Estimates, from a fitted model

Columns: ML-estimated band gap E_g [eV]; ML-estimated characteristic Debye temperature [K]; ML-estimated melting point [kelvin]; ML-estimated formation enthalpy per atom [eV/atom]; ML-estimated thermal expansion coefficient [ppm/K]
PrGaSe3, 1.7, 230, 1334, -1.50, 12.5
Bi2B(PO4)3, 4.5, 390, 1233, -2.22, 12.2
Ca3Zr2AsBr2N3, 1.8, 320, 1707, -1.78, 12.6
K0.3Na1.7CdGe2Se6, 2.3, 170, 828, -0.70, 15.9
Ba4Gd2In4Se13, 2.2, 190, 1351, -1.60, 12.4
NaAl0.6Ga0.4Te2, 1.7, 170, 1056, -0.79, 24.8
CsZnH3, 5.0, 190, 548, -0.25, 30.9
Ba2S3Sb2O2, 2.4, 210, 1186, -1.72, 15.3
Ba9ScIn6P13, 1.2, 240, 1463, -1.00, 12.0
BaIn2Ge4Rh4, 0.44, 280, 1430, -0.61, 10.9
Cu2HgSn0.33Ge0.67S4, 1.2, 260, 1157, -0.38, 8.6
GeS0.98Pd0.02, 1.5, 270, 885, -0.36, 13.3
Cs0.8Na0.2VO3, 2.9, 260, 948, -2.45, 22.2
Cs3Sc2Hg0.2Cd3.8Br13, 3.0, 130, 803, -1.62, 26.9
Cu3N0.95Br0.05O0.396, 1.7, 260, 1269, 0.05, 9.2
calcium sulfite (Pnma), 6.1, 420, 1177, -2.39, 17.0
K3Ga3Tl2Te9, 1.0, 140, 876, -0.62, 24.9
Fd-3m MgBi2Se4, 0.66, 190, 1137, -0.61, 13.2
NaErTe2, 2.2, 190, 1573, -1.47, 18.8
Bi2Te3Ag0.0085Mn0.0415, 0.16, 160, 853, -0.18, 15.0
Tl3.4Na0.6PbSe3, 0.9, 120, 827, -0.47, 23.3
Nd10OTe14, 1.1, 200, 1733, -1.82, 14.1
KCoBr3, 3.0, 150, 743, -1.25, 29.6
NaMg2GaSi2O8, 6.4, 560, 1651, -2.94, 9.0
Rb2Ge(IO3)6, 3.9, 220, 735, -0.73, 29.2
I-4 Cu2MgGeO4, 1.9, 350, 1346, -1.68, 6.8
GaAg7Hg3TeS7, 1.1, 160, 1030, -0.24, 11.7
C2/m Ni2Nb2O7, 2.6, 480, 1893, -2.29, 7.4
Rb12HoTlCo4S12, 2.0, 180, 1127, -1.20, 25.9
Sr3Li2In2Ir6O19, 0.37, 340, 1513, -1.63, 10.5
Hf0.85Zr0.15Ag2S3, 1.6, 190, 1255, -0.94, 13.2
TbSc3S6, 1.7, 360, 1759, -2.23, 11.6